# Learned estimates of DFT results for real and hypothetical materials (not calculations)

At the ML-HSE06 with spin–orbit coupling level, the interface of InGaAs (In content 43.75%) with In0.25Al0.75As0.25Sb0.75 (substrate: InP(110)) (remark: this method failed a lab check) shows a hole barrier from the first layer into the second of -0.5 eV.